Approximate values: calculated results with some random noise added.

For the most negative segregation energy for Au alloyed with Br (T = 600 K), the approximate r2SCAN value is about -0.93 eV.
Approximate HSE06 predicts the association energy (positive if bound) for F_O⁰ + Va_O⁻¹ → (F_O–Va_O)⁻¹ for F on O's site next to a vacancy of O in monoclinic HfO2 (P21/c) to be 0.18 eV.
The metastable (+2/+1) thermodynamic transition level below the conduction band edge obtained with approximate HSE06 for the Hᵢ–Ga_Cd pair in cubic cadmium telluride is 1.16 eV.
Q: What is the approximate HSE06 metastable (+1/0) thermodynamic transition level below the conduction band edge for the Sr_La–N_O pair in hexagonal lanthanum oxide (remark: the host may rearrange around N_O–Sr_La(+1); the host may rearrange around N_O–Sr_La(0))? A: about 2.44 eV.
For Mg substituting for Ga or In at the In₀.₂₅Ga₀.₇₅As/GaAs(001) interface (sheet concentration of 1.56×10¹⁴ atoms/cm²), we find the approximate r2SCAN ΔE_seg (GaAs bulk → interface) to be -0.2 eV.
The predicted association energy (positive if bound) for Hf_Al⁻² + La_Al⁰ → (Hf_Al–La_Al)⁻² for the La_Al–Hf_Al pair in corundum (alumina) (remark: some electrons of Hf_Al–La_Al(-2) may be the host's own; the host may rearrange around Hf_Al–La_Al(-2); some electrons of Hf_Al(-2) may be the host's own), using approximate r2SCAN, is 1.09 eV.
With the approximate r2SCAN functional, the association energy (positive if bound) for O_Se⁰ + Va_W⁰ → (O_Se–Va_W)⁰ for the Va_W–O_Se pair in 2H-tungsten diselenide works out to about 0.54 eV.
The approximate r2SCAN result for the lowest calculated energy vs. the NN pair (charge +2, separation 4.31 Å) of the Hf_In–F_O pair in bixbyite indium oxide is about -0.17 eV.
Approximate HSE06 (0/−2) thermodynamic transition level below the conduction band edge for the Oᵢ–Oᵢ pair in bixbyite indium oxide (Ia3̄): about -0.3 eV.
This section concerns the Va_Si–C_Si pair in diamond cubic silicon (Fd3̄m) (remark: the host may rearrange around v_Si(-2)), whose association energy (positive if bound) for C_Si⁰ + Va_Si⁻² → (C_Si–Va_Si)⁻² in approximate HSE06 is 0.09 eV.
Estimated most negative segregation energy for Tl in an hcp Co matrix (T = 400 K) (approximate r2SCAN): about -0.9 eV.
The approximate r²SCAN+rVV10 with HSE06 band edges conduction band offset Ec(PbTe) − Ec(Ba₂ZnBi₂) for the PbTe (100)/Ba₂ZnBi₂ (010) heterojunction is -0.3 eV.
Entry for H as an interstitial at the interface of Al0.25Ga0.75As on GaAs(001) (1.56×10¹⁴ per cm²): approximate r2SCAN ΔE_seg (GaAs bulk → interface) = about -0.12 eV.
For antimonene/TeO₂ bilayer (remark: this method failed a lab check: barrier for holes), the valence band offset Ev(TeO₂) − Ev(antimonene) expected from approximate r²SCAN+rVV10 with HSE06 band edges is about -2.2 eV.
